Values estimated by a neural network for materials that may not exist (not first-principles results):

When an isolated Zr impurity in body-centered cubic ruthenium is calculated with ML-DFT-r2SCAN, the enthalpy of solution from the pure element is -0.9 eV.

When an isolated Zr impurity in fcc zinc is calculated with ML-DFT-r2SCAN, the enthalpy of solution from the pure element is -0.6 eV.